Estimates from a network trained on simulations for real and hypothetical materials (not simulated directly):

ML-HSEsol predicts that MgSiP2 (P2_1/c) has an electronic contribution to the dielectric constant of 7.54.